Estimates, from a fitted model

# ML-estimated band gap energy [eV]; ML-estimated formation energy [eV/atom]; ML-estimated average volume per atom [Å³]
Gd4Te3O4 | 1.26 -2.83 20.9
V2Ba3O9 | 3.32 -3.00 15.65
Rb2Hg3Ge2O8 | 2.97 -1.37 17.19
ZnCeNaSe3 | 2.22 -1.57 26.1
PrCeSe3 | 1.14 -2.17 26.8
CsPrTa4O12 | 3.80 -3.18 14.01
K6Zr1.2Nb2.8S25 | 1.97 -0.97 24.7
AlSbTeCl4 | 2.51 -1.20 31.0
Cs4Te1.8S1.2PbI12 | 1.40 -0.82 44.6
CdMn2TeO6 | 2.43 -1.68 12.06
ZnO0.4S0.6 | 2.97 -1.32 16.43
Ba0.98Ca0.02ZnGeS4 | 3.53 -1.27 25.2
Ca12Sr3Te16Ag2 | 2.49 -1.68 32.3
KRb2BiCl6 (space group Fm-3m) | 3.25 -1.74 33.3
Ca2SrP2 | 2.23 -1.33 28.3
Br0.54Cl0.46 | 2.39 -0.12 30.9